Surrogate-model predictions

{"compound": "monoclinic HfO2", "system": "(Y_Hf–K_i) defect complex", "method": "ML-HSE06", "remark": "shallow levels aren't counted", "transition level below conduction band (+1/0) [eV]": 5.39}